## Cs2IrOF5 (Cmcm)
ML-HSE06 results
reflectance below the gap: 0.0485

## Si4H6FN3Zn (I-42d)
ML-HSE06 results
reflectance below the gap: 0.074